Surrogate-model predictions

Pnma Nb2C (100)/Pnma CaH2 (001) interface by estimated r²SCAN+rVV10 (remark: this method failed a lab check: work of separation) → work of separation 1.8 J/m²
Rh (001)–Sr-terminated cubic perovskite-type SrMoO3 (001) interface by estimated r²SCAN+rVV10 (remark: this method has passed no lab check, and failed one on pairs that react) → work of separation 1.66 J/m²
Fm-3m Al (110)/Pm-3m ZrRu (110) interface by estimated r²SCAN+rVV10 → work of separation 3.21 J/m²
C2/m Ni3Sn4 (100)/Pnma Nb2C (100) interface by estimated r²SCAN+rVV10 → work of separation 4.14 J/m²
CuZn (110)–α-MoB-type MoB (110) interface by estimated r²SCAN+rVV10 (remark: this method has passed no lab check, and failed one on pairs that react) → work of separation 3.06 J/m²
Fd-3m LaRh2 (100)/P6_3/mmc La (0001) interface by estimated r²SCAN+rVV10 → work of separation 3.15 J/m²
P6_3/mmc NiSb (10-10)/Pnma Ni3B (001) interface by estimated r²SCAN+rVV10 → work of separation 2.97 J/m²
Ca (001)–B-terminated aluminium diboride-type YB2 (0001) interface by estimated r²SCAN+rVV10 (remark: this method has passed no lab check, and failed one on pairs that react) → work of separation 3.66 J/m²
Cr (110)–Ga2O3 (010) (β-gallia type) interface by estimated r²SCAN+rVV10 (remark: this method failed a lab check: a work of adhesion's change between two substrates) → work of separation 3.1 J/m²
Fm-3m Rh2P (110)/Pm-3m ErMg (110) interface by estimated r²SCAN+rVV10 → work of separation 3.84 J/m²
I4/mmm ZrAl3 (001)/Pnnm FeP2 (010) interface by estimated r²SCAN+rVV10 (remark: this method failed a lab check: work of separation) → work of separation 2.39 J/m²
Pm-3m ScPt3 (100)/Fm-3m PaAs (100) interface by estimated r²SCAN+rVV10 → work of separation 3.86 J/m²